Wherever a method is named below, the value is a machine-learned estimate of what it would give, not a calculation or measurement. Some random noise has been added.

For the Ta–Se complex (Ta$_{\mathrm{Si}}$–Se$_{\mathrm{Si}}$) in silicon, we find the ML-HSE binding energy E$_{b}$ for neutral pair from neutral constituents (energy cost of separating the pair) to be 1.3 eV.
Entry for the H-Hf pair (H_O–Hf_i) in tetragonal STO (I4/mcm, No. 140): ML-HSE Eb (neutral pair from neutral constituents, energy cost of separating the pair) = 0.75 eV.
Here the segregation energy (best interface site versus semiconductor bulk, negative values favour pile-up) for one B atom in an interstitial position placed at the V$_{2}$B$_{3}$-on-Si(001) interface (remark: an idealized interface) is given by ML-r²SCAN as -3.9 eV.
Turning to the complex formed when Al at an interstitial site joins a vacancy with two P on neighbouring lattice sites in α-germanium, the ML-HSE trap binding energy (last interstitial only, all species neutral, positive if trapped) amounts to 5.5 eV.
For a system consisting of the Au_i-N_O associate in tetragonal TiSrO3 (I4/mcm), the ML-HSE E_bind for neutral pair from neutral constituents (> 0 is attractive) is 1.3 eV.
We report the ML-r2SCAN+rVV10 relaxed separation work (lower of the values for leaving the impurity on the film or on the substrate) for an interface holding 1.08 ML of Zr between Pb(001) and Y$_{2}$SiO$_{5}$(001) (remark: this method failed a lab check: a work of adhesion's change between two substrates) as about 1.20 J/m².
According to ML-HSE, the E_bind for neutral defects (> 0 is attractive) for the Au_i–N_Se pair in 2H-WSe2 equals 1.6 eV.
Modelling Nb(110) on tetragonal zirconia-structured HfO$_{2}$(101) with 1.3e15 atoms/cm² of Cl where the two meet (remark: this method failed a lab check: a work of adhesion's change between two substrates) with ML-r2SCAN+rVV10, one finds that the separation energy per unit area (after relaxation, impurity kept on the side that minimizes the energy) is about 0.4 J/m².
[ML-HSE] The interstitial-to-cluster binding energy for interstitial O held at the P3V complex in germanium (remark: all defects neutral) is 1.41 eV.
With the ML-r²SCAN functional, the interfacial dopant segregation energy for the HfGe/Ge(110) interface with Si on the Ge sublattice (remark: an idealized interface) works out to about -0.34 eV.
Our ML-r²SCAN estimate of the bulk-to-interface transfer energy (dopant energy at the best interface site minus that in the semiconductor) for O at an interstitial site at the PtGe$_{2}$/Si(001) interface (remark: an idealized interface) is -0.8 eV.
With ML-HSE, the E_bind (neutral pair from neutral constituents, energy cost of separating the pair) for Pt on Ge's site next to Ta on Si's site in zinc-blende SiGe (F-43m, an ordered alloy) is 2.0 eV.
